Neither calculated nor measured, every value below is a machine-learned model's estimate of what the named method would find. Some random noise has been added.

For a system consisting of indium at a site normally held by Si at an interface site in the Ba (bcc)/Si(001) stack (remark: an idealized interface), the estimated r2SCAN meta-GGA dopant segregation energy is about -1.4 eV.
Estimated r2SCAN meta-GGA puts the interfacial segregation energy for the palladium interstitial at the plane of contact between Tl (hcp) and Ge(001) (remark: an idealized interface) at -1.8 eV.
Next is a Ru–Ni defect pair (Ruᵢ–Niᵢ) in diamond cubic Si (No. 227), where estimated HSE06 hybrid DFT puts the complex binding energy (neutral pair from neutral constituents, energy cost of separating the pair) at 1.0 eV.
Estimated HSE06 hybrid DFT predicts the binding energy (neutral pair from neutral constituents, > 0 is attractive) for Bi on Ce's site next to Cu on Ce's site in ceria (CeO2) (Fm-3m) to be 2.19 eV.
The estimated HSE06 hybrid DFT prediction for the E$_{bind}$ for neutral defects (energy released on pairing) of a substitutional W dopant complexed with a substitutional H dopant in diamond-cubic germanium (Fd$\bar{3}$m) is 1.96 eV.
Within estimated r2SCAN meta-GGA, the segregation energy (best interface site versus semiconductor bulk, negative values favour pile-up) for an interstitial molybdenum atom at the interface between LaGe (relaxed from COD 7222537) and Ge(110) (remark: an idealized interface) comes to -2.3 eV.
The work of adhesion (energy per area to part the interface into relaxed surfaces, leaving the impurity where the energy is lower) that estimated r2SCAN+rVV10 assigns to Sn(100)/V-terminated V2AlC(0001) (211 MAX type) with hydrogen at a coverage of 1.33 ML between film and substrate (remark: this method has passed no lab check, and failed one on pairs that react) is 0.8 J m-2.
For the pair binding strength (energy by which the neutral pair lies below its separate neutral constituents) of the sodium adatom adjacent to an added ruthenium atom on top of the layer in 1L MoTe2, estimated HSE06 hybrid DFT yields about 1.7 eV.
We consider a defect pair of Au replacing Si and Zr replacing Ge (Au$_\text{Si}$–Zr$_\text{Ge}$) in zinc-blende SiGe (ordered alloy), for which the estimated HSE06 hybrid DFT binding energy of the complex (neutral defects, positive if bound) is about 1.2 eV.
